Estimated by a model fitted to DFT

Sn(101) deposited on Nb$_3$Si$_2$(100)
functional: ML-predicted r2SCAN+rVV10
work of separation (WoS): 2.66 J/m2

ZrRu(100) deposited on NbP(001)
functional: ML-predicted r2SCAN+rVV10
work of separation (WoS): 5.7 J/m2

Ir$_3$Ge$_7$(100) deposited on Ag(100)
functional: ML-predicted r2SCAN+rVV10
work of separation (WoS): 1.92 J/m2

Ni(111) on top of α-cristobalite-type SiO$_2$(111)
functional: ML-predicted r2SCAN+rVV10
remark: this method failed a lab check: a work of adhesion's change between two substrates
interfacial cleavage energy: 0.97 J/m2

LaSeF(0001) deposited on hexagonal ZnS(10-10) [4H polytype]
functional: ML-predicted r2SCAN+rVV10
work of separation (WoS): 0.69 J/m2

Y$_5$Si$_3$(10-10) deposited on cubic GeTe(100)
functional: ML-predicted r2SCAN+rVV10
remark: this method failed a lab check: work of separation
work of separation (WoS): 2.32 J/m2

R-3m Sb(0001) on I4/mmm TiAl3(001)
functional: ML-predicted r2SCAN+rVV10
work of separation (WoS): 1.7 J/m2

cubic C(111) deposited on cubic GeTe(110)
functional: ML-predicted r2SCAN+rVV10
work of separation (WoS): 2.6 J/m2

LaMg$_2$(111) deposited on hexagonal NbN(10-10)
functional: ML-predicted r2SCAN+rVV10
work of separation (WoS): 2.53 J/m2

TmIn$_3$(111) deposited on Al(111)
functional: ML-predicted r2SCAN+rVV10
work of separation (WoS): 1.6 J/m2

Sn(100) on top of Sr-terminated SrZrO$_3$(010)
functional: ML-predicted r2SCAN+rVV10
remark: this method failed a lab check: a work of adhesion's change between two substrates
interfacial cleavage energy: 0.73 J/m2

Y$_4$C$_5$(110) deposited on TlInTe$_2$(110)
functional: ML-predicted r2SCAN+rVV10
remark: this method failed a lab check: work of separation
work of separation (WoS): 1.48 J/m2